Estimates, from a fitted model

For each compound: ML-estimated formation enthalpy [eV/atom]; ML-estimated melting point [K]
Sr2S3 -1.90 1418
DyNi4Sb -0.48 1549
Cd0.98Al0.02S -0.79 1637
RuS4 -0.40 881
Na2MnO2 -1.80 1342
Si2Os -0.39 1932
AlBiIrBr3Cl6 -1.05 521
Zn6MnH3As3O16 -1.64 1216
PrAsO -2.46 1854
Mn3As7 -0.24 1113
Pt5As2 -0.27 1282
Eu2Pb2O7 -2.19 1764
RhRu3 -0.01 2304
Pd2As5 (C2/m) -0.28 969
Cs9EuGa3H20 -0.35 670
BaCd3O4 -1.73 1671